Machine-learning estimates, not calculations

crystal & space group & case & theory & remark & result \\
\hline
4H-SiC & - & aluminum–lutetium complex (Al_Si–Lu_C) & surrogate DFT-HSE06 & - & association energy (positive if bound) for neutral defects 2.32 eV \\
zinc-blende GaAs & F-43m & Sc on Ga's site next to Te on As's site & surrogate DFT-HSE06 & - & association energy (positive if bound) for Fermi level at the valence band maximum 0.09 eV \\
orthorhombic Si2N2O & - & interstitial iron (Fe_i) diffusion, +1 charge state & estimated DFT-HSE06 & - & migration barrier 0.44 eV \\
tetragonal SnO & - & interstitial tellurium (Te_i) diffusion, neutral & ML-estimated DFT-r2SCAN & - & migration barrier 0.67 eV \\
anatase TiO2 & I41/amd & Cl on O's site next to interstitial Ni & ML-estimated DFT-HSE06 & shallow levels aren't counted & (5+/3+) charge transition level above the VBM 0.95 eV \\
diamond-cubic Ge & Fd-3m & indium–beryllium complex (In_Ge–Be_i) & ML-DFT-HSE06 & - & association energy (positive if bound) for neutral defects 0.88 eV \\
β-Si3N4 & - & V_N-mediated C_N diffusion, +2 charge state & surrogate DFT-HSE06 & - & migration barrier 4 eV \\
baddeleyite (ZrO2) & - & barium–germanium complex (Ba_Zr–Ge_Zr) & ML-estimated DFT-HSE06 & - & association energy (positive if bound) for Ba_Zr^{2-} + Ge_Zr^{2-} -> (Ba_Zr-Ge_Zr)^{4-} -0.27 eV \\
GaSb & F-43m & W migration by the interstitial mechanism, zinc-blende, charge +2 & ML-DFT-r2SCAN & - & migration barrier 1.24 eV \\
wurtzite GaN & P63mc & S on N's site next to interstitial F & ML-estimated DFT-HSE06 & shallow levels aren't counted & (2+/0) charge transition level above the VBM 0.26 eV \\
zinc-blende ZnSe & - & interstitial cobalt (Co_i) diffusion, -1 charge state & ML-DFT-r2SCAN & - & migration barrier 0.64 eV \\
diamond cubic Si & Fd-3m & lutetium–oxygen complex (Lu_Si–O_Si) & ML-estimated DFT-HSE06 & - & association energy (positive if bound) for Fermi level at the valence band maximum 2.16 eV \\
wurtzite BeO & P63mc & vacancy–nitrogen complex (V_Be–N_i) & surrogate DFT-HSE06 & - & association energy (positive if bound) for Fermi level at the valence band maximum 2.78 eV \\
hexagonal La2O3 & - & barium–hafnium complex (Ba_La–Hf_La) & ML-predicted DFT-HSE06 & - & association energy (positive if bound) for Ba_La^{0} + Hf_La^{+} -> (Ba_La-Hf_La)^{+} 0.45 eV \\
α-quartz SiO2 & P3221 & vacancy of O next to interstitial Be & estimated DFT-HSE06 & - & association energy (positive if bound) for neutral defects 0.42 eV \\
θ-Al2O3 & C2/m & Be on Al's site next to interstitial Cu & ML-predicted DFT-HSE06 & - & association energy (positive if bound) for Be_Al^{-} + Cu_i^{2+} -> (Be_Al-Cu_i)^{+} 1.92 eV \\
rock-salt TiN & - & interstitial helium (He_i) diffusion & surrogate DFT-r2SCAN & - & migration barrier 0.68 eV \\
polar orthorhombic HfO2 & - & interstitial ruthenium (Ru_i) diffusion, +1 charge state & ML-predicted DFT-r2SCAN & - & migration barrier 2.44 eV \\
alpha-quartz GeO2 & P3121 & germanium divacancy (V_Ge–V_Ge) & ML-predicted DFT-HSE06 & - & association energy (positive if bound) for V_Ge^{2-} + V_Ge^{0} -> (V_Ge-V_Ge)^{2-} 2.3 eV \\
zinc-blende InP & F-43m & B on In's site next to P on In's site & estimated DFT-HSE06 & - & association energy (positive if bound) for B_In^{0} + P_In^{0} -> (B_In-P_In)^{0} 0.22 eV \\
cubic Y2O3 & Ia-3 & Ge on Y's site next to Sr on Y's site & ML-estimated DFT-HSE06 & shallow levels aren't counted & (0/2−) charge transition level above the VBM 3.94 eV \\
SnO2 & P42/mnm & H migration by the interstitial mechanism, rutile, charge -1 & ML-DFT-r2SCAN & - & migration barrier 0.68 eV \\
hafnon (HfSiO4) & - & aluminum–iodine complex (Al_Hf–I_O) & surrogate DFT-HSE06 & shallow levels aren't counted & (+/0) charge transition level below the CBM 6.03 eV \\
zinc-blende GaP & F-43m & beryllium–vacancy complex (Be_Ga–V_Ga) & ML-estimated DFT-HSE06 & shallow levels aren't counted & (0/−) charge transition level above the VBM 0.69 eV \\
beta-Ga2O3 & - & nitrogen–yttrium complex (N_O–Y_Ga) & estimated DFT-HSE06 & shallow levels aren't counted & (+/0) charge transition level above the VBM 1.77 eV \\
wurtzite AlN & - & titanium–sodium complex (Ti_Al–Na_i) & estimated DFT-HSE06 & - & association energy (positive if bound) for Fermi level in the middle of the gap -0.44 eV \\
zinc-blende BAs & - & interstitial calcium (Ca_i) diffusion, +2 charge state & ML-estimated DFT-HSE06 & - & migration barrier 2.02 eV \\
WS2 & P63/mmc & Zr migration by the interstitial mechanism, bulk 2H, charge +2 & ML-estimated DFT-r2SCAN & - & migration barrier 1.53 eV \\
2H-WSe2 & P63/mmc & Mn on W's site next to Si on Se's site & surrogate DFT-HSE06 & - & association energy (positive if bound) for neutral defects 0.76 eV \\
zinc-blende Si0.5Ge0.5 & - & lutetium–hydrogen complex (Lu_Ge–H_i), long-range-ordered alloy & ML-estimated DFT-HSE06 & - & association energy (positive if bound) for neutral defects 1.6 eV \\
TaN & P-6m2 & Au migration by the vacancy mechanism, WC-type, on N's site, paired with a vacancy of N & ML-predicted DFT-r2SCAN & - & migration barrier 4.79 eV \\
zinc-blende AlAs & F-43m & vacancy of As next to interstitial Na & surrogate DFT-HSE06 & shallow levels aren't counted & (2+/0) charge transition level above the VBM 0.91 eV \\